Compound; Functional; Remark; Work of adhesion [J m⁻²]
bilayer Hf2PI2; ML-r²SCAN+rVV10; this method failed a lab check; 0.298